Surrogate-model predictions

| compound | space group | system | theory | result |
|---|---|---|---|---|
| litharge-type SnO | - | Ga on Sn's site next to Mo on Sn's site | ML-estimated HSE06 | binding energy for E_F pinned at the valence band's top 0.14 eV |
| monoclinic HfO2 | P21/c | beryllium atom at an interstitial site beside calcium substituting for hafnium | estimated HSE06 | binding energy in the neutral charge state 7.71 eV |
| β-Ga2O3 | - | nearest-neighbour configuration of one Na atom in an interstitial position and W at a site normally held by Ga | ML-estimated HSE06 | binding energy when E_F lies at the host's own trapped hole's level -1.07 eV |
| wurtzite AlN | - | nearest-neighbor pair of Ge in place of one Al atom and Fe in place of one Al atom | surrogate HSE06 | reaction energy gain for Fe_Al(0) + Ge_Al(+1) → Fe_Al–Ge_Al(+1) -0.01 eV |
| bixbyite Sc2O3 | - | nearest-neighbor pair of P on the O site and substitutional Mg on the Sc sublattice | estimated HSE06 | complex binding energy with E_F at mid-gap 0.58 eV |
| zircon, ZrSiO4 | - | nearest-neighbor pair of a Mo_Si substitution and substitutional beryllium on the silicon sublattice | ML-estimated HSE06 | pair binding energy (Be_Si(-2) + Mo_Si(+2) → Be_Si–Mo_Si(0)) 1.53 eV |
| zinc-blende ZnTe | - | Lu on Zn's site next to P on Te's site | ML-HSE06 | stabilization energy of the pair in Lu_Zn(+1) + P_Te(-1) → Lu_Zn–P_Te(0) 0.63 eV |
| zinc-blende GaSb | - | nearest-neighbor pair of substitutional La on the Ga sublattice and substitutional La on the Ga sublattice | ML-estimated HSE06 | binding energy (positive if they attract) (Fermi level at mid-gap) -0.06 eV |
| silicon | - | V_Si-Mn_i complex | ML-estimated HSE06 | neutral complex dissociation energy 3.11 eV |
| 4H-SiC | P63mc | 1NN complex of interstitial H with Te at a site normally held by Si | ML-estimated HSE06 | association energy for Te_Si(+2) + H_i(-1) → Te_Si–H_i(+1) 1.54 eV |
| zinc-blende GaAs | - | C_As-H_i complex | ML-estimated HSE06 | binding energy with pair and constituents neutral 2.71 eV |
| crystalline InGaZnO4, with Ga and Zn ordered in rows | - | complex of Ba occupying one In site and substitutional S on the O site at nearest-neighbour separation | ML-HSE06 | neutral binding energy 0.72 eV |
| monoclinic ZrO2 | P21/c | complex of a Mn_Zr substitution and Si on the Zr site | surrogate HSE06 | association energy for Mn_Zr(+1) + Si_Zr(0) → Mn_Zr–Si_Zr(+1) 0.43 eV |
| fluorite CaF2 | - | K on Ca's site next to Nb on Ca's site | estimated HSE06 | binding energy for K_Ca(-1) + Nb_Ca(+1) → K_Ca–Nb_Ca(0) 0.55 eV |
| 2H-MoS2 | P63/mmc | Al on the Mo sublattice and the Al-on-Mo substitution on neighbouring sites | ML-predicted HSE06 | energy lowering upon pairing, Al_Mo(-1) + Al_Mo(-1) + h⁺ → Al_Mo–Al_Mo(-1) 0.24 eV |
| Hf0.5Zr0.5O2 in hafnia's polar orthorhombic form, with Hf and Zr in alternate (001) planes | - | Fe on Zr's site next to N on O's site | ML-HSE06 | energy released by the reaction Fe_Zr(-1) + N_O(-1) → Fe_Zr–N_O(-2) -0.06 eV |
| β-Si3N4 | - | Sn in place of one Si atom next to Sn replacing a Si atom | estimated HSE06 | binding energy (positive if they attract) (Fermi level at the conduction band's bottom) -1.24 eV |
| bulk hexagonal BN | - | Lu on B's site next to interstitial Ni | estimated HSE06 | energy lowering upon pairing, Lu_B(0) + Ni_i(+1) → Lu_B–Ni_i(+1) 1.15 eV |
| B1 MgO | - | Ga on O's site next to S on O's site | ML-HSE06 | complex binding energy for total charge +1 0.98 eV |
| cubic BAs | F-43m | Ag_B substitutional defect directly beside the Si-on-B substitution | ML-estimated HSE06 | binding energy of the complex formed via Ag_B(-2) + Si_B(+1) → Ag_B–Si_B(-1) 0.79 eV |
| quartz-type GeO2 | - | first-neighbour pair formed by the Zn_Ge substitutional defect and the Zn_Ge substitutional defect | ML-HSE06 | reaction energy gain for Zn_Ge(-2) + Zn_Ge(-2) → Zn_Ge–Zn_Ge(-4) -2.26 eV |
| bixbyite In2O3 | - | S-on-O substitution as a nearest neighbour of Mg occupying one In site | estimated HSE06 | defect-pair binding energy for Mg_In(-1) + S_O(+2) → Mg_In–S_O(+1) 1.42 eV |
| alpha-quartz SiO2 | P3221 | C_i-Na_i pair | ML-estimated HSE06 | complex binding energy, C_i(+1) + Na_i(+1) → C_i–Na_i(+2) -0.8 eV |
| α-Al2O3 | - | single Sn atom replacing Al paired with one Y atom in place of a host Al atom at nearest-neighbour distance | surrogate HSE06 | charge-neutral pair binding energy 0.13 eV |